Learned estimates of DFT results for possibly hypothetical materials (not calculations):

KBa6LiNb2Bi2O15 (space group P-1) by ML-r2SCAN meta-GGA -> hole effective mass 1.5 m_e
NdSrBaSbO6 (space group F-43m) by ML-r2SCAN meta-GGA -> hole effective mass 2.4 m_e